Rough figures, taken from calculations and perturbed at random

With approximate HSE06, we obtain for a defect pair of a B substitutional and a Sn substitutional (BSi–SnSi) in diamond cubic elemental silicon (space group Fd3̄m) a binding energy (positive if they attract) (B_Si(-1) + Sn_Si(0) → B_Si–Sn_Si(-1)) of 0.15 eV. Calculations on a defect pair of Zr-site Sc and Zr-site Ta (ScZr–TaZr) in monoclinic zirconium(IV) oxide with approximate HSE06 (remark: the host may rearrange around Sc_Zr(+1)) yield a binding energy (positive if they attract) (Fermi level at the host's own trapped hole's level) of 0.05 eV.